# Neural-network predictions for materials that may not exist (not first-principles results)

1. C13H14As2O4 (P21): ML-r²SCAN+rVV10 effective mass of holes 8.1 m_e
2. Be₈Fe₈Re₃Si₁₂Os (P4/mmm): ML-r²SCAN bulk modulus 237 GPa